Estimated by a model fitted to DFT

surrogate r²SCAN+rVV10 predicts that cubic DyH₂ (110) on top of triclinic In₄Sn₃O₁₂ (001) (remark: this method failed a lab check: work of separation) has a work of interfacial separation of 2.64 J/m^2.